Neural-network predictions for materials that may not exist (not first-principles results)

ML-r²SCAN+rVV10 run on MnZn3Se4 (No. 31), neutral Mn-site vacancy (V_Mn), Mn-rich finished: ΔEf = 3.53 eV
ML-r²SCAN run on RuRh2Zn (P4/mmm), neutral Ru vacancy, Ru-rich finished: ΔEf = 1.49 eV
ML-r²SCAN+rVV10 run on Ag2SnTeO2 (No. 44), neutral Ag-site vacancy (V_Ag), Ag-rich finished: ΔEf = 0.39 eV
ML-r²SCAN run on ZrAs2 (No. 63), neutral Zr-site vacancy (V_Zr), Zr-rich finished: ΔEf = 4.02 eV
ML-r²SCAN run on Nb2Mo (No. 139), neutral Nb-site vacancy (V_Nb), Nb-rich finished: ΔEf = 3.36 eV
ML-r²SCAN run on Ba2SiS4 (No. 139), neutral S-site vacancy (V_S), S-rich finished: ΔEf = 2.49 eV
ML-r²SCAN run on CaCu2Ge2 (No. 139), neutral Ge-site vacancy (V_Ge), Ge-rich finished: ΔEf = 1.92 eV
ML-r²SCAN run on trirutile-type MgTa2O6, neutral O-site vacancy (V_O), O-rich finished: ΔEf = 6.73 eV